Predictions of a model fitted to DFT for possibly hypothetical materials (not calculations)

[ML-HSE06] tetragonal LiCuO (I4/mmm), N_O defect (remark: further charges may be stable): (0/−1) charge transition level below the CBM = 1.34 eV
[ML-HSE06] trigonal BaAg2GeS4 (P3121), V_Ag defect (remark: further charges may be stable): (0/−1) charge transition level below the CBM = 2.10 eV
[ML-r²SCAN with HSE06 band edges] trigonal NdGeFeO5 (P31), V_Ge defect (remark: further charges may be stable; 4f levels left out): (0/−1) charge transition level below the CBM = 2.48 eV
[ML-HSE06] Hf3N4 (I-43d), Nb on Hf's site (remark: further charges may be stable): (0/−1) charge transition level below the CBM = 0.05 eV
[ML-HSE06] monoclinic AsSe2 (C2), Sb_Se defect (remark: further charges may be stable): (0/−1) charge transition level below the CBM = 1.05 eV
[ML-HSE06] orthorhombic PtSnSe (Pca21), N_Se defect (remark: further charges may be stable): (0/−1) charge transition level below the CBM = 0.24 eV
[ML-DD-RSH-CAM] monoclinic Sb4(P2O6)3 (P21/c), V_O defect (remark: further charges may be stable): (0/−1) charge transition level below the CBM = 1.49 eV
[ML-r²SCAN+rVV10 with HSE06 band edges] Bi2AsS2 (C2/m), P on S's site (remark: further charges may be stable): (0/−1) charge transition level below the CBM = 0.67 eV
[ML-r²SCAN+rVV10 with HSE06 band edges] C12H10MgO5W (C2/c), H vacancy (remark: further charges may be stable): (0/−1) charge transition level below the CBM = 0.72 eV
[ML-DD-RSH-CAM] tetragonal ordered Hf0.5Ti0.5O2 (I41/a), H_i defect (remark: further charges may be stable): (0/−1) charge transition level below the CBM = 0.82 eV
[ML-r²SCAN+rVV10 with HSE06 band edges] SiAs2 (Pbam), P on As's site (remark: further charges may be stable): (0/−1) charge transition level below the CBM = 0.01 eV
[ML-r²SCAN with HSE06 band edges] ZnSb (Pbca), Os on Sb's site (remark: further charges may be stable): (0/−1) charge transition level below the CBM = 0.45 eV
[ML-r²SCAN with HSE06 band edges] orthorhombic Ca3Th2In6S12O5 (Pbcn), N_O defect (remark: further charges may be stable): (0/−1) charge transition level below the CBM = 2.00 eV
[ML-DD-RSH-CAM] Ba2MgBiSb (Cmc21), C on Bi's site (remark: further charges may be stable): (0/−1) charge transition level below the CBM = 0.56 eV
[ML-r²SCAN with HSE06 band edges] rhombohedral Sr7Zr(BO3)6 (R-3), Ni_Zr defect (remark: further charges may be stable): (0/−1) charge transition level below the CBM = 4.46 eV
[ML-HSE06] orthorhombic magnesium silicon diphosphide (MgSiP2) (Pna21), S_P defect (remark: further charges may be stable): (0/−1) charge transition level below the CBM = 0.48 eV
[ML-r²SCAN with HSE06 band edges] monoclinic Mg2Si2As3N (C2), B_Si defect (remark: further charges may be stable): (0/−1) charge transition level below the CBM = 1.75 eV
[ML-HSE06] orthorhombic LiCuAl2S4 (Pmn21), Sn_Al defect (remark: further charges may be stable): (0/−1) charge transition level below the CBM = 1.51 eV
[ML-r²SCAN with HSE06 band edges] rhombohedral Sr6CaHf(BO3)6 (R-3), N_O defect (remark: further charges may be stable): (0/−1) charge transition level below the CBM = 4.09 eV
[ML-DD-RSH-CAM] triclinic Ba3Si(BF4)4F6 (P1), V_F defect (remark: further charges may be stable): (0/−1) charge transition level below the CBM = 2.73 eV
[ML-HSE06] orthorhombic rubidium platinocyanide (Rb2Pt(CN)4) (Imma), H_i defect (remark: further charges may be stable): (0/−1) charge transition level below the CBM = 0.55 eV
[ML-r²SCAN+rVV10 with HSE06 band edges] rhombohedral HgGa4As4Se (R3m), Hg_Ga defect (remark: further charges may be stable): (0/−1) charge transition level below the CBM = 0.96 eV
[ML-HSE06] monoclinic ZnSnSbAs (Cc), B_As defect (remark: further charges may be stable): (0/−1) charge transition level below the CBM = 0.46 eV
[ML-HSE06] triclinic Gd4Hf3O12 (P-1), Hf_i defect (remark: further charges may be stable): (0/−1) charge transition level below the CBM = 0.62 eV